ML-DFT-r2SCAN gives a (20-1)-oriented surface of Nb7 P4 (space group C2/m, no. 12) a work function of 3.92 eV.
ML-DFT-r2SCAN predicts that a (010)-oriented surface of Co3 Dy2 Ge5 (space group C2/c, no. 15) has a work function of 4.01 eV.